Note: every value here is a machine-learned estimate of the named method's result; none was calculated or measured. Some random noise has been added.

Going by ML-r2SCAN, the relaxed film-substrate work of separation for an interface holding Zr at 13.0 atoms per nm² between Ru(0001) and B-ended aluminium diboride-type VB2(0001) (remark: not checked against measurements) should be 4.5 J/m2.
Note that the ML-r2SCAN separation energy per unit area (after relaxation, impurity kept on the side that minimizes the energy) for Ni2Si(210) (Co2Si structure) coated with Ba(110), with S impurities at 1.3e15 cm⁻² at the boundary (remark: not checked against measurements) is 0.1 J/m².
Our ML-r2SCAN estimate of the work of separation (relaxed separated slabs minus the joined interface, per unit area, with the impurity on its preferred side) for Ni(111) on bismite-type Bi2O3(-101) with C at 11.6 atoms per nm² trapped beneath the film (remark: not checked against measurements) is 0.56 J/m².
We report the ML-r2SCAN interfacial work of separation (both surfaces relaxed, impurity retained by the one that binds it more strongly) for the RuAl(110)/YF3(001) (β-YF3 structure) junction incorporating Ti at 0.57 monolayer coverage (remark: not checked against measurements) as about 1.3 J/m2.
Modelling the Ag(111)/OsB2(210) (ruthenium diboride structure) stack with P at a coverage of 1/3 ML between the layers (remark: this method has passed no lab check, and failed one on pairs that react) with ML-r2SCAN+rVV10, one finds that the relaxed work of adhesion is 1.1 J/m2.
Property: impurity-modified work of separation; system: the CuAu(101)/lithiophosphate-type Li3PO4(110) interface with a sheet density of 3.9e14 B atoms per cm² (remark: not checked against measurements); ML-r2SCAN value: about 0.53 J/m².
The predicted relaxed work of separation for Au(111) bonded to V-ended cubic perovskite-type SrVO3(001) with 4.6 O atoms per square nanometre in between (remark: this method has passed no lab check, and failed one on pairs that react), using ML-r2SCAN+rVV10, is 0.7 J/m².
The table lists the ML-r2SCAN relaxed separation work (lower of the values for leaving the impurity on the film or on the substrate) for the CuAu(101)/YOF(0001) (rhombohedral oxyfluoride structure) stack with a sheet density of 4.0e14 F atoms per cm² between the layers (remark: not checked against measurements) as 0.45 J/m2.
Checked the ML-r2SCAN+rVV10 relaxed separation energy per unit area for the Cr(110)/X2 oxyorthosilicate-type Y2SiO5(001) junction incorporating 9.0e14 atoms/cm² of N (remark: this method failed a lab check: a work of adhesion's change between two substrates) and got about 1.12 J/m2.
With ML-r2SCAN, the relaxed work of adhesion for Na(110) deposited over B at a dose of 1.3e15 cm^-2 on B-ended TiB2(0001) (aluminium diboride structure) (remark: not checked against measurements) is 0.8 J/m2.
The ML-r2SCAN number for the relaxed work of separation (cost per unit area of detaching the film, with the impurity on the more favourable face) of Ti(0001) deposited over an amount of H equivalent to 0.85 ML on NbO(110) (niobium monoxide structure) (remark: not checked against measurements) is 3.4 J/m2.
This section concerns Ag(111) bonded to Ta-ended TaB2(0001) (aluminium diboride structure) with 0.83 ML of F in between (remark: not checked against measurements), whose work of adhesion (energy per area to part the interface into relaxed surfaces, leaving the impurity where the energy is lower) in ML-r2SCAN is 0.6 J/m2.
